Machine-learning estimates, not calculations

ML-predicted r²SCAN+rVV10 gives sodium lutetium sulfide (0001) on a Bi₂GeTe₄(0001) substrate a work of separation of 0.4 J/m².
ML-predicted r²SCAN+rVV10 gives Cmcm YSi(111) on P63/m Nb3S4(10-10) a work of separation of 2 J/m².